Estimated by a model fitted to DFT

Task: estimate the estimated r2SCAN+rVV10 result for a film of C2/c Pd5B2(201) on Cmcm SrSn(010).
Answer: ideal work of separation (W_sep) 2.01 J m⁻²

Task: estimate the estimated r2SCAN+rVV10 result for P-3m1 TiSe2(0001) on Fm-3m TaC(100).
Answer: ideal work of separation (W_sep) 1.11 J m⁻²